Properties predicted by machine learning for known or invented materials (not simulated directly).

With ML-r2SCAN meta-GGA, we obtain for the neutral Ce vacancy in BaCeKO₆Ta in #216 (Ce-rich) an energy of formation of 15.0 eV.